Estimates for ideal, clean interfaces

estimated r²SCAN+rVV10 run on NiMnSb(100)/HfTe2(0001) junction finished: work of separation per unit area = 1.24 J/m²
estimated r²SCAN+rVV10 run on Pm-3m TbMg(110) on I4/mcm Cr5B3(001) finished: work of separation per unit area = 3.55 J/m²
estimated r²SCAN+rVV10 run on Im-3m Cr(110) on P3121 GeO2(10-11) (remark: this method failed a lab check: work of separation) finished: work of separation per unit area = 2.86 J/m²
estimated r²SCAN+rVV10 run on P-6m2 LiPd(0001) on Fm-3m Pb(110) finished: work of separation per unit area = 2.03 J/m²
estimated r²SCAN+rVV10 run on TiSi(210)/AgBr(111) junction (remark: this method failed a lab check: work of separation) finished: work of separation per unit area = 1 J/m²
estimated r²SCAN+rVV10 run on Pnma Pd3B(010) on Pnma SrCaGe(001) (remark: this method failed a lab check: work of separation) finished: work of separation per unit area = 2.19 J/m²
estimated r²SCAN+rVV10 run on Fm-3m Th(111) on I4/mcm Ir3Si(110) finished: work of separation per unit area = 5.24 J/m²
estimated r²SCAN+rVV10 run on Nb(110) on CoSi(110) (FeSi structure) (remark: this method has passed no lab check, and failed one on pairs that react) finished: interface separation energy = 3.91 J/m²